A machine-learned model estimated all of the following values to approximate the stated functional; they are not calculations or measurements. Some random noise has been added.

When a substitutional Se impurity at the As site neighboring a substitutional Sn impurity at the B site in cubic BAs is treated with ML-estimated HSE06 hybrid DFT, the Eb for neutral pair from neutral constituents (> 0 is attractive) is about 0.9 eV.
Modelling the Au–B complex (Au_{Si}–Bᵢ) in zincblende SiGe (ordered mixed crystal) with ML-estimated HSE06 hybrid DFT, one finds that the binding energy E_b (neutral pair from neutral constituents, positive = bound) is 2.22 eV.
For the pair binding energy for neutral defects (isolated defects minus complex) of the Cl_O–Niᵢ center in bixbyite indium sesquioxide, ML-estimated HSE06 hybrid DFT yields -0.2 eV.
Question: For the H–Pd complex (H_O–Pd_i) in o-hafnia (Pca21), what is the E_bind for neutral defects (> 0 is attractive) in ML-estimated HSE06 hybrid DFT? Answer: about 4.33 eV.
